ML-r2SCAN+rVV10 predicts that Pca21 ZrO2(210) on Pmc21 InGaN2(100) [wurtzite (11-20)] (remark: this method failed a lab check) has an interface separation energy of 1.76 J/m2.

ML-r2SCAN+rVV10 gives the (001) surface of lithium zirconium telluride Li4ZrTe4 (I-42m) a specific surface energy of 0.29 J/m2.

ML-r2SCAN meta-GGA gives Ag2CdGeSe4 (I-42m) a bulk modulus B of 52 GPa.

ML-r2SCAN with HSE06's shift predicts that amorphous W59Al28Zr8Nb5 oxide (remark: a learned potential made the glass; this method failed a lab check) has an estimated optical band gap Eg from the Tauc plot of 4.22 eV.